KH2PO4 (space group P2_1/m) by ML-DFT (r2SCAN) → hole mass 10.8 m_e
CsCa4Ag7F16 (space group I4_1/a) by ML-DFT (r2SCAN) → hole mass 16.2 m_e
Zr11VO24 (space group R3m) by ML-r²SCAN+U → hole mass 23.0 m_e
Li3TaPd3S4 (space group Cc) by ML-r²SCAN+rVV10 → hole mass 1.11 m_e